Estimates for ideal, clean interfaces

1. hexagonal HfB2(11-20)/D03 Fe3Al(100) interface: estimated r²SCAN+rVV10 interface separation energy 4.8 J/m2
2. antifluorite Ir2P(100)/fcc Al(111) interface: estimated r²SCAN+rVV10 interface separation energy 5.59 J/m2
3. orthorhombic Ca3SiO(110)/hexagonal GaN(0001)A interface: estimated r²SCAN+rVV10 interface separation energy 2.74 J/m2
4. cubic Ir(111)/monoclinic CoGe(110) interface: estimated r²SCAN+rVV10 interface separation energy 4.25 J/m2
5. bcc Na(100)/hexagonal Cr2AlC(10-10) interface: estimated r²SCAN+rVV10 interface separation energy 1.01 J/m2
6. hexagonal Hf2S(10-10)/rhombohedral RbLuS2(0001) interface: estimated r²SCAN+rVV10 (remark: this method failed a lab check: work of separation) interface separation energy 0.24 J/m2
7. D0a TaNi3(001)/C40 NbGe2(0001) interface: estimated r²SCAN+rVV10 interface separation energy 4.51 J/m2
8. cubic SrTl(110)/hexagonal Ti2AlC(0001) interface: estimated r²SCAN+rVV10 interface separation energy 2.31 J/m2
9. R-3 ScCl3(0001) on P63mc AlN(0001)B: estimated r²SCAN+rVV10 interface separation energy 0.53 J/m2
10. cubic DyH2(110)/monoclinic SrBi2O4(100) interface: estimated r²SCAN+rVV10 (remark: this method failed a lab check: work of separation) interface separation energy 0.72 J/m2
11. Ca(111) on CaF2(110): estimated r²SCAN+rVV10 (remark: this method failed a lab check: a work of adhesion's change between two substrates) work of interfacial separation per unit area 0.63 J/m2
12. cubic HfN(100)/cubic TiIr3(110) interface: estimated r²SCAN+rVV10 interface separation energy 3.71 J/m2
13. tetragonal CsAuCl3(001)/orthorhombic K2Se3(010) interface: estimated r²SCAN+rVV10 interface separation energy 0.39 J/m2
14. CuPd(110) on Pd2Si(10−11) (Fe2P structure): estimated r²SCAN+rVV10 (remark: this method has passed no lab check, and failed one on pairs that react) work of interfacial separation per unit area 3.1 J/m2
15. Cu3Au(111) on Sr-ended SrVO3(001) (cubic perovskite structure): estimated r²SCAN+rVV10 (remark: this method has passed no lab check, and failed one on pairs that react) work of interfacial separation per unit area 1.09 J/m2
16. orthorhombic PdGe(011)/cubic TlBr(100) interface: estimated r²SCAN+rVV10 (remark: this method failed a lab check: work of separation) interface separation energy 0.49 J/m2
17. CaFe2O4-type SrIn2O4(001)/cubic TlBr(110) interface: estimated r²SCAN+rVV10 interface separation energy 0.8 J/m2
18. monoclinic TaSe3(10-1)/tetragonal NbAs(101) interface: estimated r²SCAN+rVV10 interface separation energy 1.43 J/m2
19. P4/nmm ZrSiSe(001) on Fd-3m LaNi2(110): estimated r²SCAN+rVV10 interface separation energy 1.43 J/m2
20. cubic LaZn(100)/cubic SrTe(100) interface: estimated r²SCAN+rVV10 (remark: this method failed a lab check: work of separation) interface separation energy 0.73 J/m2
21. cubic SrHg(110)/zinc-blende BeTe(110) interface: estimated r²SCAN+rVV10 (remark: this method failed a lab check: work of separation) interface separation energy 0.87 J/m2
22. Ce(111) on OsO2(110): estimated r²SCAN+rVV10 (remark: this method has passed no lab check, and failed one on pairs that react) work of interfacial separation per unit area 4.92 J/m2
23. orthorhombic Pd3Te2(010)/tetragonal TiSb2(101) interface: estimated r²SCAN+rVV10 interface separation energy 1.85 J/m2
24. CsCl-type PrHg(100)/hexagonal ZrB2(11-20) interface: estimated r²SCAN+rVV10 interface separation energy 3.17 J/m2